Surrogate-model predictions

Within estimated HSE06, a nearest-neighbor Ta_{La}–Y_{La} pair in hexagonal La2O3 (remark: shallow levels aren't counted) is found to have a transition level above valence band (+2/0) of 4.44 eV. A vacancy of Se next to interstitial Be in 2H-WSe2 (space group P63/mmc) was studied in surrogate HSE06 (remark: shallow levels aren't counted), where its transition level above valence band (+2/+1) equals 0.12 eV. A nearest-neighbor Te_{Si}–V_{Si} pair in 4H-SiC was studied in ML-HSE06 (remark: shallow levels aren't counted), where its transition level above valence band (-1/-2) equals 2.36 eV. Within ML-HSE06, a nearest-neighbor Re_{B}–Re_{B} pair in zinc blende BN (remark: shallow levels aren't counted) is found to have a transition level above valence band (+2/+1) of 2.76 eV.